# ML estimates

ML-r²SCAN gives Ga2C (P-1) a ρ(300 K) of 20 μΩ cm.